| formula | symmetry | theory | average electron effective mass [m₀] |
|---|---|---|---|
| calcium pyroantimonate | #74 | ML-r²SCAN, without spin-orbit coupling, over all directions | 0.37 |
| Sr6N3Br2F | P-3m1 | ML-r2SCAN | 0.48 |
| C8H20Cl4HoO2 | #14 | ML-r²SCAN+rVV10 | 4.2 |
| Cs3TiOF5 | #1 | ML-r2SCAN | 33 |
| SrCuP | Pnma | ML-r2SCAN | 0.60 |
| C12H12Sc2N2F16 | #2 | ML-r²SCAN+rVV10 | 9.8 |
| calcium diamide | #141 | ML-r2SCAN | 0.49 |
| Ge6H4N6 | #14 | ML-r²SCAN+rVV10 | 0.98 |